# ML estimates

Q: What does ML-r2SCAN give for Sr<sub>2</sub>CuO<sub>5</sub>Sc (space group P2/m, no. 10)?
A: The predicted least direct gap is 0.69 eV.

Q: What does ML-r2SCAN+rVV10 give for ordered BeSe<sub>0.2</sub>S<sub>0.8</sub> (space group I-4, no. 82)?
A: The predicted least direct gap is 3.88 eV.

Task: estimate the ML-r2SCAN+rVV10 result for Sr<sub>3</sub>GeSi<sub>2</sub>O<sub>9</sub> (space group C2/c, no. 15).
Answer: predicted least direct gap 4.80 eV

Q: What does ML-r2SCAN+rVV10 give for LuNaRb<sub>2</sub>P<sub>2</sub> (space group Ibam, no. 72)?
A: The predicted least direct gap is 2.01 eV.

Task: estimate the ML-HSE06 result for Cu<sub>4</sub>LaNaO<sub>8</sub> (space group Pban, no. 50).
Answer: predicted least direct gap 2.14 eV

Task: estimate the ML-HSE06 result for GaCa<sub>2</sub>Sr<sub>2</sub>B<sub>3</sub>O<sub>10</sub> (space group P2<sub>1</sub>, no. 4).
Answer: predicted least direct gap 6.09 eV

Q: What does ML-HSE06 give for RuNi<sub>3</sub>MgRb<sub>3</sub>O<sub>8</sub> (space group P2, no. 3)?
A: The predicted least direct gap is 2.41 eV.

Q: What does ML-HSE06 give for MgCuSbS3 (space group Pmmm)?
A: The predicted least direct gap is 1.82 eV.

Task: estimate the ML-HSE06 result for AgYCa<sub>2</sub>SbBr<sub>5</sub> (space group R-3m, no. 166).
Answer: predicted least direct gap 1.88 eV

Q: What does ML-HSE06 give for KBr<sub>2</sub>F (space group P4/mmm, no. 123)?
A: The predicted least direct gap is 2.74 eV.

Task: estimate the ML-HSE06 result for PaLaBaO<sub>6</sub> (space group P-31c, no. 163).
Answer: predicted least direct gap 3.97 eV

Q: What does ML-r2SCAN+U give for V<sub>3</sub>SeF<sub>7</sub> (space group C2/c, no. 15)?
A: The predicted least direct gap is 1.01 eV.

Q: What does ML-HSE06 give for DyCsTe<sub>2</sub> (space group P4<sub>2</sub>2<sub>1</sub>2, no. 94) (remark: 4f levels left out)?
A: The predicted least direct gap is 2.26 eV.

Task: estimate the ML-HSE06 result for ZnMn4O5 (space group Immm).
Answer: predicted least direct gap 2.70 eV

Q: What does ML-r2SCAN+rVV10 give for GaCO<sub>4</sub> (space group P-3, no. 147)?
A: The predicted least direct gap is 3.95 eV.

Task: estimate the ML-HSE06 result for Mg<sub>3</sub>Cs<sub>3</sub>Sb<sub>5</sub>I<sub>2</sub>Cl<sub>22</sub> (space group P-1, no. 2).
Answer: predicted least direct gap 3.40 eV

Q: What does ML-HSE06 give for GeC (space group Pnma)?
A: The predicted least direct gap is 2.45 eV.

Task: estimate the ML-r2SCAN+rVV10 result for RbBSbH (space group P3m1, no. 156).
Answer: predicted least direct gap 1.90 eV

Q: What does ML-HSE06 give for C8Br7N3O3 (space group Cc)?
A: The predicted least direct gap is 3.06 eV.

Task: estimate the ML-r2SCAN+U result for KTiF4 (space group C2/c).
Answer: predicted least direct gap 2.10 eV

Q: What does ML-HSE06 give for C<sub>11</sub>H<sub>9</sub>N<sub>5</sub>OS (space group P-1, no. 2)?
A: The predicted least direct gap is 3.53 eV.

Task: estimate the ML-r2SCAN result for RuGeTe (space group Pbca).
Answer: predicted least direct gap 0.72 eV

Task: estimate the ML-HSE06 result for Co<sub>2</sub>Li<sub>11</sub>O<sub>8</sub> (space group Pmm2, no. 25).
Answer: predicted least direct gap 2.80 eV

Task: estimate the ML-HSE06 result for GaGeO<sub>3</sub> (space group Cc, no. 9).
Answer: predicted least direct gap 4.02 eV

Q: What does ML-HSE06 give for C26H16F8P2 (space group P-1)?
A: The predicted least direct gap is 4.17 eV.

Task: estimate the ML-HSE06 result for IrZnRa<sub>2</sub>O<sub>6</sub> (space group R-3, no. 148).
Answer: predicted least direct gap 1.90 eV

Task: estimate the ML-r2SCAN+U result for Ti<sub>7</sub>O<sub>8</sub> (space group C2/m, no. 12).
Answer: predicted least direct gap 0.59 eV

Q: What does ML-HSE06 give for KYCuWO6 (space group P21/m)?
A: The predicted least direct gap is 3.75 eV.

Q: What does ML-r2SCAN+rVV10 give for KBrO<sub>3</sub> (space group R-3c, no. 167)?
A: The predicted least direct gap is 4.53 eV.

Task: estimate the ML-HSE06 result for CaNaCl<sub>3</sub> (space group P2<sub>1</sub>/m, no. 11).
Answer: predicted least direct gap 6.73 eV

Task: estimate the ML-HSE06 result for Ca2PdV2O8 (space group P21/c).
Answer: predicted least direct gap 3.28 eV

Q: What does ML-r2SCAN+rVV10 give for AgGa<sub>6</sub>KTe<sub>3</sub>Se<sub>17</sub> (space group P2<sub>1</sub>, no. 4)?
A: The predicted least direct gap is 1.33 eV.